Properties predicted by machine learning for possibly hypothetical materials (not first-principles results)

At the ML-DFT-r2SCAN level, Sm4Re3Al5 (space group C2221) shows a DOS(E_F) (with SOC) of 0.596 per eV per atom.
At the ML-DFT-r2SCAN level, orthorhombic Al1 Ca3 Ni2 (space group Cmmm, No. 65) shows a DOS(E_F) (with SOC) of 0.626 per eV per atom.
At the ML-DFT-r2SCAN level, hexagonal Ni2 Si3 (space group P63/mmc, No. 194) shows a DOS(E_F) (with SOC) of 0.264 per eV per atom.
According to ML-DFT-r2SCAN, rhombohedral Ba1 La1 Se2 (space group R-3m, No. 166) has a DOS(E_F) (with SOC) of 0.435 per eV per atom.